According to ML-DFT-r2SCAN, monoclinic VAgAs (10-1) [C2/m, no. 12] has a work function of 4.5 eV.

At the ML-DFT-r2SCAN level, monoclinic ScPt2Ga2 [P21/m, no. 11] shows a bare plasma frequency ωpl of 3.9 eV.